Output of a DFT surrogate for possibly hypothetical materials:

ML-r2SCAN+rVV10 run on Sr2YMnTe5 (I-42m) finished: formation energy with SOC = -1.41 eV/atom
ML-r2SCAN meta-GGA run on Ti4Al3 (R-3m, rhombohedral) finished: R at λ = 550 nm = 55.2 %